Output of a DFT surrogate for materials that may not exist (not calculations).

We ran ML-r2SCAN+rVV10 on ScAs(100)/Pd(111) (remark: this method failed a lab check) and found that its interface separation energy is 2.79 J m-2.